Estimates for ideal, clean interfaces

Q: What does ML-r2SCAN+rVV10 give for a film of P2_1/m Pt6Si5(001) on Pbam Y4C5(100)?
A: The ideal work of separation (W_sep) is 2.67 J m⁻².

Task: estimate the ML-r2SCAN+rVV10 result for a film of Pm-3m BaMoO3(100) on P-4m2 InGaP2(100) [zincblende (110)] (remark: this method failed a lab check: work of separation).
Answer: ideal work of separation (W_sep) 1.08 J m⁻²

Q: What does ML-r2SCAN+rVV10 give for P-31m Ta2N(0001) on Cmcm CaAg(010)?
A: The ideal work of separation (W_sep) is 2.23 J m⁻².

Q: What does ML-r2SCAN+rVV10 give for a film of P6_3/mmc thulium(0001) on Pnma diniobium carbide (201)?
A: The ideal work of separation (W_sep) is 3.69 J m⁻².

Q: What does ML-r2SCAN+rVV10 give for Pm-3m TiTc(100) on P63mc ZnO(10-10) (remark: this method failed a lab check: work of separation)?
A: The ideal work of separation (W_sep) is 2.55 J m⁻².

Task: estimate the ML-r2SCAN+rVV10 result for a film of P-6m2 molybdenum monocarbide (10-10) on I4/mmm molybdenum disilicide (101).
Answer: ideal work of separation (W_sep) 3.96 J m⁻²

Task: estimate the ML-r2SCAN+rVV10 result for a film of Pm-3m Cu3Au(100) on P-1 Nb2Se9(001) (remark: this method failed a lab check: work of separation).
Answer: ideal work of separation (W_sep) 1.59 J m⁻²

Task: estimate the ML-r2SCAN+rVV10 result for a film of P-6m2 tungsten carbide (11-20) on Im-3m tungsten(110).
Answer: ideal work of separation (W_sep) 5.56 J m⁻²

Task: estimate the ML-r2SCAN+rVV10 result for a film of Cmcm zirconium disilicide (010) on P6_3/mmc ruthenium(0001).
Answer: ideal work of separation (W_sep) 5.16 J m⁻²

Task: estimate the ML-r2SCAN+rVV10 result for a film of Fm-3m lanthanum monotelluride (100) on R-3 Mo3Te4(10-11).
Answer: ideal work of separation (W_sep) 1.28 J m⁻²

Task: estimate the ML-r2SCAN+rVV10 result for a film of Pnma Cr3C(010) on I4/mmm strontium orthotitanate (110) (remark: this method failed a lab check: work of separation).
Answer: ideal work of separation (W_sep) 2.28 J m⁻²

Q: What does ML-r2SCAN+rVV10 give for Pm-3m NbIr3(110) on P63/mmc SrAgP(10-10) (remark: this method failed a lab check: work of separation)?
A: The ideal work of separation (W_sep) is 2.35 J m⁻².

Q: What does ML-r2SCAN+rVV10 give for a film of Cmcm yttrium monosilicide (010) on Fd-3m LaNi2(111)?
A: The ideal work of separation (W_sep) is 1.99 J m⁻².

Task: estimate the ML-r2SCAN+rVV10 result for iron(110) bonded to scheelite-structured calcium tungstate (112) (remark: this method failed a lab check: a work of adhesion's change between two substrates).
Answer: separation work 1.09 J m⁻²

Q: What does ML-r2SCAN+rVV10 give for P63/mmc Re(10-10) on Fm-3m SrSe(100) (remark: this method failed a lab check: work of separation)?
A: The ideal work of separation (W_sep) is 1.6 J m⁻².

Task: estimate the ML-r2SCAN+rVV10 result for a film of Imma BaAg2(011) on P-6m2 tantalum nitride (11-20).
Answer: ideal work of separation (W_sep) 1.68 J m⁻²

Q: What does ML-r2SCAN+rVV10 give for a film of P6_3/mcm Zr5Ge3(0001) on P6/mmm NbAu2(10-10)?
A: The ideal work of separation (W_sep) is 4.01 J m⁻².

Q: What does ML-r2SCAN+rVV10 give for a film of P2_1/m zirconium tritelluride (001) on R-3m Ti8C5(01-15)?
A: The ideal work of separation (W_sep) is 1.77 J m⁻².

Q: What does ML-r2SCAN+rVV10 give for F-43m AlAs(100) on I4/mmm Ba2SnO4(001)?
A: The ideal work of separation (W_sep) is 1.43 J m⁻².

Q: What does ML-r2SCAN+rVV10 give for a film of I-4 CZTS(100) on Fm-3m argon(110)?
A: The ideal work of separation (W_sep) is 0.16 J m⁻².

Q: What does ML-r2SCAN+rVV10 give for a film of Im-3m molybdenum(100) on P6_3/mmc magnesium(0001)?
A: The ideal work of separation (W_sep) is 2.67 J m⁻².

Task: estimate the ML-r2SCAN+rVV10 result for Al(001) on Ti-ended Ti2SnC(0001) (211 MAX structure) (remark: this method has passed no lab check, and failed one on pairs that react).
Answer: separation work 3.99 J m⁻²

Task: estimate the ML-r2SCAN+rVV10 result for Cmcm ZrGe2(010) on P63/mmc Sr(0001).
Answer: ideal work of separation (W_sep) 2.27 J m⁻²

Task: estimate the ML-r2SCAN+rVV10 result for a film of P4/nmm calcium hydride chloride (001) on R-3m RbLaSe2(11-20).
Answer: ideal work of separation (W_sep) 0.22 J m⁻²

Task: estimate the ML-r2SCAN+rVV10 result for a film of Pm-3m HfRu(100) on Pnma Cr3C(011).
Answer: ideal work of separation (W_sep) 5.08 J m⁻²

Task: estimate the ML-r2SCAN+rVV10 result for a film of Ibam Ti6Ge5(110) on Pm-3m TiIr3(111).
Answer: ideal work of separation (W_sep) 4.88 J m⁻²

Task: estimate the ML-r2SCAN+rVV10 result for a film of P4/nmm lanthanum fluorosulfide (001) on C2/m zinc metavanadate (10-1).
Answer: ideal work of separation (W_sep) 0.36 J m⁻²

Task: estimate the ML-r2SCAN+rVV10 result for Fm-3m HfB12(111) on P63/mmc ZrNi3(0001).
Answer: ideal work of separation (W_sep) 5.72 J m⁻²

Task: estimate the ML-r2SCAN+rVV10 result for a film of Im-3m niobium(110) on R-3m bismuth telluride (0001) (remark: this method failed a lab check: work of separation).
Answer: ideal work of separation (W_sep) 2.11 J m⁻²

Task: estimate the ML-r2SCAN+rVV10 result for platinum(111) bonded to Mo-terminated cubic perovskite-structured strontium molybdate(IV) (001) (remark: this method has passed no lab check, and failed one on pairs that react).
Answer: separation work 2.43 J m⁻²

Task: estimate the ML-r2SCAN+rVV10 result for Pnma PtGe(001) on Fm-3m ErSb(100).
Answer: ideal work of separation (W_sep) 1.4 J m⁻²

Task: estimate the ML-r2SCAN+rVV10 result for Pm-3m Sc3InN(110) on Pbcn AlTaO4(010) (remark: this method failed a lab check: work of separation).
Answer: ideal work of separation (W_sep) 1.99 J m⁻²